{"compound": "(211) Sn2TlI5 surface", "space_group": "I4/mcm, No. 140", "method": "ML-r2SCAN+rVV10", "surface energy σ [J m-2]": 0.22}
{"compound": "(031) POI2F surface", "space_group": "Pnma, No. 62", "method": "ML-r2SCAN+rVV10", "surface energy σ [J m-2]": 0.13}
{"compound": "(010) Cr5La5O16 surface", "space_group": "P1, No. 1", "method": "ML-r2SCAN meta-GGA", "surface energy σ [J m-2]": 1.37}
{"compound": "Ba2CrO4", "space_group": "Pbca", "system": "(010) surface", "method": "ML-r2SCAN+U", "surface energy σ [J m-2]": 0.63}
{"compound": "(01-18) SnZnRu4Zr2 surface", "space_group": "R-3m, No. 166", "method": "ML-r2SCAN meta-GGA", "surface energy σ [J m-2]": 2.07}
{"compound": "(10-12) Nb2MoTa3 surface", "space_group": "P-3m1, No. 164", "method": "ML-r2SCAN meta-GGA", "surface energy σ [J m-2]": 2.61}
{"compound": "(011) NbRuB4 surface", "space_group": "Pmma, No. 51", "method": "ML-r2SCAN meta-GGA", "surface energy σ [J m-2]": 2.78}
{"compound": "(011) Sr2Cs2O3 surface", "space_group": "P2_1/c, No. 14", "method": "ML-r2SCAN meta-GGA", "surface energy σ [J m-2]": 0.36}
{"compound": "TiV5", "space_group": "P-1", "system": "(100) surface", "method": "ML-DFT (PBEsol)", "surface energy σ [J m-2]": 2.59}
{"compound": "(100) GaCs2 surface", "space_group": "C2/c, No. 15", "method": "ML-DFT (PBEsol)", "surface energy σ [J m-2]": 0.10}
{"compound": "(001) Nb4O5N3 surface", "space_group": "Cm, No. 8", "method": "ML-r2SCAN meta-GGA", "surface energy σ [J m-2]": 0.90}
{"compound": "(010) Zn5W surface", "space_group": "Cmmm, No. 65", "method": "ML-r2SCAN meta-GGA", "surface energy σ [J m-2]": 1.28}